Machine-learning estimates, not calculations

| Formula | Symmetry | Case | Theory | Result |
|---|---|---|---|---|
| alpha-Al2O3 | - | nearest-neighbor pair of Mg at an Al site and Ag at an Al site | ML-HSE06 | defect-pair binding energy for Ag_Al(0) + Mg_Al(0) → Ag_Al–Mg_Al(0) 0.63 eV |
| h-BN | P63/mmc | vacant N site beside a Zn atom occupying a B site | ML-HSE06 | charge-conserving binding energy for Zn_B(0) + v_N(+1) → Zn_B–v_N(+1) 3.31 eV |
| α-quartz SiO2 | - | nearest-neighbor pair of a chromium interstitial and zinc at a silicon site | surrogate HSE06 | binding energy at E_F = the valence band's top 1.91 eV |
| ZnTe | F-43m | W on Zn's site next to a vacancy of Te | ML-estimated HSE06 | neutral binding energy 0.67 eV |
| wurtzite BeO | - | extra, interstitial sodium atom beside indium on the beryllium site | surrogate HSE06 | binding energy of the pair in charge state -1 1.91 eV |
| InGaZnO4 | P2/m | Zn on Ga's site next to interstitial O, an ordered alloy | ML-predicted HSE06 | binding energy of the 0 complex 0.73 eV |
| diamond cubic Si | - | pair made of a carbon interstitial and a vanadium interstitial | ML-estimated HSE | binding energy (positive if they attract) (C_i(-1) + vanadium_i(0) → C_i–vanadium_i(-1)) 2.24 eV |
| 2H-MoS2 | P63/mmc | nearest-neighbour pair of a single K atom replacing Mo and the Ti-on-Mo substitution | surrogate HSE06 | reaction energy gain for K_Mo(-1) + Ti_Mo(-1) → K_Mo–Ti_Mo(-2) 0.74 eV |
| monoclinic HfO2 | - | Li substituting for Hf paired with a F interstitial | ML-HSE06 | binding energy (positive if they attract) (Fermi level at mid-gap) -0.07 eV |
| zinc-blende AlAs | F-43m | S on As's site next to interstitial F | ML-predicted HSE06 | complex binding energy for total charge +2 -0.22 eV |
| diamond (C) | - | Ge_C-Cr_i complex | surrogate HSE06 | binding energy for Ge_C(0) + Cr_i(+2) → Ge_C–Cr_i(+2) 0.4 eV |
| monoclinic ZrO2 | - | Si at an O site next to Ti in place of one Zr atom | ML-HSE06 | binding energy (positive if they attract) (Si_O(+2) + Ti_Zr(0) → Si_O–Ti_Zr(+2)) 1.67 eV |
| zinc-blende GaAs | F-43m | nearest-neighbour pair of K substituting for Ga and the As interstitial | ML-estimated HSE06 | binding energy for E_F pinned at the conduction band's bottom 0.12 eV |
| hexagonal La2O3 | P-3m1 | Al-on-La substitution directly beside Ti on the La sublattice | ML-HSE06 | complex binding energy with E_F at mid-gap 0.31 eV |
| cuprite Cu2O | - | H_i defect as a nearest neighbour of substitutional Sc on the Cu site | estimated HSE06 | pair binding energy for a Fermi level at mid-gap 0.99 eV |
| rutile SnO2 | - | substitutional Zn on the Sn site adjacent to C at a site normally held by Sn | surrogate HSE06 | energy lowering upon pairing, C_Sn(+1) + Zn_Sn(0) → C_Sn–Zn_Sn(+1) 1.4 eV |